Output of a DFT surrogate for materials that may not exist (not first-principles results).

ML-r2SCAN+rVV10 with HSE06 band edges predicts that TiC (100) deposited on Rb3AuO (110) (remark: this method failed a lab check) has an electron barrier of 0.7 eV.
ML-r2SCAN+D3 predicts that amorphous Ge43Ga17Sb6S34 (remark: a learned potential made the glass) has a formation energy of -0.2 eV/atom.
an ML model of a dielectric-dependent hybrid + spin-orbit coupling predicts that the interface of LaxBi1−xScO3 (x = 0.5) with PbSnO3, coherently strained to (001)-oriented K0.5Ag0.5Ta0.75Sb0.25O3 (remark: this method failed a lab check) has a hole barrier from the first layer into the second of 0.3 eV.
ML-r2SCAN+rVV10 predicts that orthorhombic Yb2S5 (Cmcm, No. 63) has a shear modulus of 29 GPa.
ML-r2SCAN+rVV10 with HSE06 band edges predicts that the Ir (111)–monolayer GeS interface (remark: this method failed a lab check) has an electron barrier of 1.0 eV.
ML-r2SCAN0 gives orthorhombic RhAlO3 (Pnma, No. 62) (remark: without LO-TO splitting) a highest zone-center phonon frequency of 772 cm-1.
ML-r2SCAN+rVV10 predicts that Mo(110) on WB(112) (α-MoB structure) (remark: this method failed a lab check) has a work of separation of 5.1 J/m².
ML-r2SCAN and r2SCAN+rVV10 gives Cs6RbNa2Ga3P6 (P1) a static dielectric constant of 12.